Estimates, from a fitted model

Columns: ML-estimated hardness [HV]; ML-estimated shear modulus [GPa]; ML-estimated average atomic volume [Å³]
Co$_{3}$Sn$_{4}$ (C2/m) is 572, 59, 17.50
SeCl$_{2}$ is 67, 5.5, 28.8
PPd is 627, 48.0, 15.45
Fe$_{0.74}$Ir$_{0.26}$Si$_{2}$ is 1138, 107, 13.03
CsSn$_{2}$I$_{5}$ is 44.6, 7.0, 41.6
Al$_{3}$B$_{4}$ is 1045, 91, 9.75
Ta$_{0.8}$Os$_{0.2}$C is 1733, 190, 11.06
Li2Co3H2Rh3O11 is 726, 48.4, 9.34